Surrogate-model predictions

Calculations on Mg(10-10)/RbO(011) with estimated r2SCAN+rVV10 (remark: this method failed a lab check: work of separation) yield a work of separation (WoS) of 0.29 J/m^2.
Calculations on MgPd(100)/BaTiF<sub>6</sub>(10-10) with estimated r2SCAN+rVV10 (remark: this method failed a lab check: work of separation) yield a work of separation (WoS) of 0.79 J/m^2.
With estimated r2SCAN+rVV10, we obtain for NbSe<sub>2</sub>(0001)/CaAg(111) a work of separation (WoS) of 1.85 J/m^2.
With estimated r2SCAN+rVV10, we obtain for Li<sub>3</sub>NbO<sub>4</sub>(100)/InGaAs<sub>2</sub>(001) [zincblende (100)] a work of separation (WoS) of 0.67 J/m^2.
Calculations on Bi<sub>2</sub>Ru<sub>2</sub>O<sub>7</sub>(111)/FePt(101) with estimated r2SCAN+rVV10 yield a work of separation (WoS) of 1.85 J/m^2.
Calculations on Fe<sub>4</sub>N(100)/Al(100) with estimated r2SCAN+rVV10 yield a work of separation (WoS) of 4.08 J/m^2.
Calculations on WC(11-20)/Nb<sub>3</sub>Si(110) with estimated r2SCAN+rVV10 yield a work of separation (WoS) of 5.56 J/m^2.
Calculations on YGe(010)/YB<sub>6</sub>(110) with estimated r2SCAN+rVV10 yield a work of separation (WoS) of 2.85 J/m^2.
Calculations on InSe(0001) [P6<sub>3</sub>/mmc]/RbSmS<sub>2</sub>(0001) with estimated r2SCAN+rVV10 yield a work of separation (WoS) of 0.22 J/m^2.
With estimated r2SCAN+rVV10, we obtain for V<sub>3</sub>Ge(100)/BaZrN<sub>2</sub>(001) (remark: this method failed a lab check: work of separation) a work of separation (WoS) of 1.74 J/m^2.
Calculations on LiPb(01-12)/NbAu<sub>2</sub>(10-11) with estimated r2SCAN+rVV10 yield a work of separation (WoS) of 1.98 J/m^2.
With estimated r2SCAN+rVV10, we obtain for Bi(0001) bonded to TiAl-terminated antiperovskite-type Ti<sub>3</sub>AlC(111) (remark: this method has passed no lab check, and failed one on pairs that react) an interfacial cleavage energy of 1.45 J/m^2.